Crystal  Method  Remark  Work of separation [J/m²]
Fe(110)/Nb-terminated NbB2(0001)  ML-r²SCAN+rVV10  this method failed a lab check  5.21